Estimates for ideal, clean interfaces

Formula  Theory  Remark  Work of separation [J/m²]
ζ-Fe2N-type W2C(111)/NaCl-type PaN(100) interface  surrogate r2SCAN+rVV10  -  3.5
cubic perovskite RbCaF3(100)/orthorhombic BaBr2(100) interface  surrogate r2SCAN+rVV10  -  0.4
interface between Ga(010) and MoN(0001) (δ-MoN structure)  surrogate r2SCAN+rVV10  this method has passed no lab check, and failed one on pairs that react  2.1
CsCl-type VTc(110)/hexagonal Cd(10-10) interface  surrogate r2SCAN+rVV10  -  2.8